Estimates for ideal, clean interfaces

formula; theory; remark; result
Fm-3m TaN(100) on Pnna GeAsSe(001); ML-r2SCAN+rVV10; this method failed a lab check: work of separation; interface separation energy 1.1 J/m2
TaN (11-20) [P-62m]/In (001) interface; ML-r2SCAN+rVV10; -; interface separation energy 1.1 J/m2
LaNi2 (110)/Ag (100) interface; ML-r2SCAN+rVV10; -; interface separation energy 2.3 J/m2
YAg (110)/SiC (110) [F-43m] interface; ML-r2SCAN+rVV10; this method failed a lab check: work of separation; interface separation energy 2.8 J/m2
Mo3Ge (110)/Pt2Si (112) interface; ML-r2SCAN+rVV10; -; interface separation energy 4.2 J/m2
C2/c LuNbO4(110) on Pm-3m RbCaF3(100); ML-r2SCAN+rVV10; -; interface separation energy 1.3 J/m2
V2AlC (0001)/Dy2O2Te (103) interface; ML-r2SCAN+rVV10; this method failed a lab check: work of separation; interface separation energy 2.3 J/m2
TlAgTe (100)/BaCu4S3 (010) interface; ML-r2SCAN+rVV10; -; interface separation energy 0.6 J/m2
Pd2Si (10-10)/CuAl (11-2) interface; ML-r2SCAN+rVV10; -; interface separation energy 3.2 J/m2
P-6m2 WC(10-10) on R-3c InF3(11-20); ML-r2SCAN+rVV10; this method failed a lab check: work of separation; interface separation energy 0.7 J/m2
PdAs2 (110)/RuAl (110) interface; ML-r2SCAN+rVV10; -; interface separation energy 2.8 J/m2
film of Ni (111) on GeO2 (110) (rutile structure); ML-r2SCAN+rVV10; this method failed a lab check: a work of adhesion's change between two substrates; work of interfacial separation per unit area 1.5 J/m2